TiTl2K2Se4 in P42/mcm
functional: ML-r²SCAN with spin–orbit coupling
r2SCAN gap with the coupling: 1.8 eV

Y4Sc2Sr6O15 in P2/c
functional: ML-r²SCAN with spin–orbit coupling
r2SCAN gap with the coupling: 4.0 eV

KSbCl4 in P2/c
functional: ML-r²SCAN with spin–orbit coupling
r2SCAN gap with the coupling: 3.4 eV

SnCdZn3B18N20 in I-42d
functional: ML-r²SCAN with spin–orbit coupling
r2SCAN gap with the coupling: 1.0 eV

YRbK2Cl6 in P21/c
functional: ML-r²SCAN with spin–orbit coupling
r2SCAN gap with the coupling: 5.9 eV

Sr5(PO4)3Br in P63/m
functional: ML-r²SCAN with spin–orbit coupling
r2SCAN gap with the coupling: 5.7 eV

CuInGa4Te8 in P-42m
functional: ML-r²SCAN with spin–orbit coupling
r2SCAN gap with the coupling: 0.3 eV

C6H10Cl2N2 in P-1
functional: ML-r²SCAN with spin–orbit coupling
r2SCAN gap with the coupling: 3.9 eV

Ga4Li2Sb2Se5S2 in I-4
functional: ML-r²SCAN with spin–orbit coupling
r2SCAN gap with the coupling: 1.6 eV

MnIO4 in I41/a
functional: ML-r²SCAN with spin–orbit coupling
r2SCAN gap with the coupling: 0.9 eV

LaBiO2Se in P3m1
functional: ML-r²SCAN with spin–orbit coupling
r2SCAN gap with the coupling: 1.7 eV

Bi3Ca8Fr8Sb4Te in Pm
functional: ML-r²SCAN with spin–orbit coupling
r2SCAN gap with the coupling: 0.4 eV

Mo2AgRb3O8 in P-3m1
functional: ML-r²SCAN with spin–orbit coupling
r2SCAN gap with the coupling: 3.8 eV

Ra2SnS3F2 in Pnma
functional: ML-r²SCAN with spin–orbit coupling
r2SCAN gap with the coupling: 2.8 eV

C9H14BrAs in P21
functional: ML-r²SCAN with spin–orbit coupling
r2SCAN gap with the coupling: 3.7 eV

Na2CaTiO4 in I-42m
functional: ML-r²SCAN with spin–orbit coupling
r2SCAN gap with the coupling: 4.8 eV

Cs2NaPaTe4 in P2/m
functional: ML-r²SCAN with spin–orbit coupling
r2SCAN gap with the coupling: 0.7 eV

W2RbCsO4F6 in P21
functional: ML-r²SCAN with spin–orbit coupling
r2SCAN gap with the coupling: 4.2 eV

RuMg2NaH7 in P63/mmc
functional: ML-r²SCAN with spin–orbit coupling
r2SCAN gap with the coupling: 3.5 eV

C12H6O4P2 in P21/c
functional: ML-r²SCAN with spin–orbit coupling
r2SCAN gap with the coupling: 3.4 eV

C8H2O3Br2 in P-1
functional: ML-r²SCAN with spin–orbit coupling
r2SCAN gap with the coupling: 2.6 eV

Au13H19N3O5 in P21
functional: ML-r²SCAN with spin–orbit coupling
r2SCAN gap with the coupling: 0.6 eV

LaFI2 in P-3
functional: ML-r²SCAN with spin–orbit coupling
r2SCAN gap with the coupling: 3.0 eV

VAg2LiO4 in I-4
functional: ML-r²SCAN with spin–orbit coupling
r2SCAN gap with the coupling: 1.8 eV